Throughout this document, values are a machine-learned model's estimates of what the named functional would produce, not calculations or measurements. Some random noise has been added.

For Bi substituting for Si located at the Si(111)/VRh3 (relaxed from COD 1523066) boundary (remark: an idealized interface), ML-estimated DFT (r2SCAN) gives the best-site segregation energy (interface minus semiconductor interior) as -1.07 eV.
ML-estimated r2SCAN+rVV10 puts the impurity-modified work of separation for an interface holding 1/3 ML of C between Cu3Au(111) and IrO2(110) (remark: this method has passed no lab check, and failed one on pairs that react) at 2.0 J m⁻².
The entry for a nearest-neighbor Pt_i–H_O pair in sinoite (disilicon dinitride oxide) records the ML-estimated hybrid DFT (HSE06) E_bind (neutral pair from neutral constituents, > 0 is attractive) as about 5.1 eV.
Question: For Hf on Zn's site next to interstitial Nb in wurtzite ZnO (P63mc), what is the binding energy of the complex for neutral pair from neutral constituents (> 0 is attractive) in ML-estimated hybrid DFT (HSE06)? Answer: -0.5 eV.
Checked the ML-estimated DFT (r2SCAN) interfacial segregation energy for the Zr interstitial in the interfacial region of Y (hcp)/Si(110) (remark: an idealized interface) and got -3.7 eV.
The predicted dopant segregation energy (positive if the dopant prefers the semiconductor interior to every interface site) for substitutional Be on the Si site at the Si(001) face beneath a layer of Re (remark: an idealized interface), using ML-estimated DFT (r2SCAN), is about -1.8 eV.
For a system consisting of Pt on Si's site next to Sc on Si's site in Si2N2O (Cmc21), the ML-estimated hybrid DFT (HSE06) binding energy E_b for neutral pair from neutral constituents (energy released on pairing) is 0.9 eV.
With the ML-estimated DFT (r2SCAN) functional, the film-substrate work of separation (including relaxation, with the impurity remaining on the surface where it is more stable) for In(101) bonded to α-cristobalite-structured SiO2(101) with a sheet density of 6.1e14 Zr atoms per cm² in between (remark: not checked against measurements) works out to 0.32 J m⁻².
Q: What is the ML-estimated r2SCAN+rVV10 interfacial work of separation (both surfaces relaxed, impurity retained by the one that binds it more strongly) for the Y(0001)-on-ε-TaN-structured TaN(10-11) interface carrying 1.2e15 N atoms per square centimetre (remark: this method has passed no lab check, and failed one on pairs that react)? A: 1.73 J m⁻².
Density functional theory with ML-estimated hybrid DFT (HSE06) puts the binding energy (neutral pair from neutral constituents, energy cost of separating the pair) for a nearest-neighbor Sr_Si–Ta_i pair in Si at about 2.7 eV.
Method: ML-estimated DFT (r2SCAN); property: dopant segregation energy (positive if the dopant prefers the semiconductor interior to every interface site); structure: one N atom in place of a host Ge atom at the Ni2Ga3/Ge(001) interface (remark: an idealized interface); value: about -2.0 eV.
The table lists the ML-estimated hybrid DFT (HSE06) pairing energy (positive if bound) for neutral defects for the Al–Zn complex (Al_i–Zn_Si) in zinc-blende Si0.5Ge0.5 (an ordered alloy) as 2.18 eV.
The table lists the ML-estimated hybrid DFT (HSE06) cumulative binding energy for a cluster of one B and one Sb substituted next to a vacancy in α-Ge (remark: all defects neutral) as about 1.7 eV.
As for the Cr(110)/NbB(111) junction incorporating Mn at a coverage of 1/3 ML (remark: this method has passed no lab check, and failed one on pairs that react), the work of separation with ML-estimated r2SCAN+rVV10 comes out at about 4.2 J m⁻².
Estimated relaxed film-substrate work of separation for Mo2C(111) coated with CuZn(110), with 4.8e14 S atoms per square centimetre at the boundary (remark: this method has passed no lab check, and failed one on pairs that react) (ML-estimated r2SCAN+rVV10): 1.7 J m⁻².
Turning to the interface between Bi(0001) and W-ended W2B(001) containing 7.3 atoms of S per square nanometre (remark: not checked against measurements), the ML-estimated DFT (r2SCAN) relaxed work of adhesion amounts to about 0.13 J m⁻².
For B-ended NbB2(0001) coated with Cd(0001), with S at a coverage of 1/4 ML at the boundary (remark: not checked against measurements), ML-estimated DFT (r2SCAN) gives the relaxed interfacial work of separation as 0.7 J m⁻².
For a monovacancy with one As and three S substituted in its first shell in diamond-cubic Ge (Fd-3m) (remark: all defects neutral), the ML-estimated hybrid DFT (HSE06) overall binding energy is 8.6 eV.
